Surrogate-model predictions

cubic GaN(100)/Te2SO7(010) interface; ML-r2SCAN+rVV10; W_sep: 0.71 J m-2
BaAgP(0001)/LaCuOS(101) interface; ML-r2SCAN+rVV10; W_sep: 0.94 J m-2
Pm-3m LaMg(110) on Fm-3m TaC(100); ML-r2SCAN+rVV10; W_sep: 2.12 J m-2
YB2(11-20)/KMgF3(100) interface; ML-r2SCAN+rVV10 (remark: this method failed a lab check: work of separation); W_sep: 1.31 J m-2